Machine-learning estimates, not calculations

formula, symmetry, case, functional, result
monoclinic ZrO2, P21/c, tin replacing a zirconium atom next to the zirconium vacancy, ML-predicted HSE06, stabilization energy of the pair in Sn_Zr(0) + v_Zr(-1) → Sn_Zr–v_Zr(-1) 0.26 eV
rock-salt MgO, -, Ca_Mg-Fe_i pair, ML-HSE06, "complex binding energy, Ca_Mg(0) + Fe_i(+2) → Ca_Mg–Fe_i(+2) 0.1 eV"
GaP, -, "P-site O with an adjacent P vacancy in charge state -2, zinc-blende", estimated r2SCAN, migration energy 2.85 eV
4H-SiC, -, Si on C's site next to Te on C's site, surrogate HSE06, stabilization energy of the pair in Si_C(0) + Te_C(+2) → Si_C–Te_C(+2) -0.02 eV
"Hf0.5Zr0.5O2 in hafnia's polar orthorhombic form, with Hf and Zr in alternate (001) planes", -, La_Hf substitutional defect and Mn at an interstitial site on neighbouring sites, ML-predicted HSE06, fixed-charge binding energy for La_Hf(-1) + Mn_i(+1) → La_Hf–Mn_i(0) 0.47 eV
β-Si3N4, -, nearest-neighbor pair of Y substituting for Si and O in place of one N atom, ML-predicted HSE06, binding energy (positive if they attract) (O_N(-1) + Y_Si(-1) → O_N–Y_Si(-2)) 0.38 eV
Ge-I, -, extra Li atom between lattice sites adjacent to the Li_i defect, ML-estimated HSE06, binding energy of the complex formed via Li_i(+1) + Li_i(+1) → Li_i–Li_i(+2) -0.24 eV
quartz-type GeO2, -, complex of Ti on the Ge site and a N atom at an interstitial site, surrogate HSE06, binding energy (positive if they attract) (Ti_Ge(0) + N_i(+2) → Ti_Ge–N_i(+2)) 0.47 eV
CdTe, F-43m, "-1 state of Ta on Cd moving with a neighbouring V_Cd, zinc-blende", estimated r2SCAN, activation energy for migration 1.47 eV
alpha-Al2O3, -, complex of substitutional tin on the aluminum sublattice and a missing aluminum atom, estimated HSE06, binding energy of the pair in charge state +2 0.25 eV
cubic ZnS, -, Al_Zn-N_i complex, surrogate HSE06, stabilization energy of the pair in Al_Zn(+1) + N_i(-1) → Al_Zn–N_i(0) 1.04 eV
ZnSe, -, "interstitial Ag atoms in the +2 charge state, zinc-blende", surrogate r2SCAN, migration barrier 0.4 eV